Neural-network predictions for materials that may not exist

* Zr2VZnN [P4/mmm, no. 123]: ML-r²SCAN unscreened plasma frequency 1.68 eV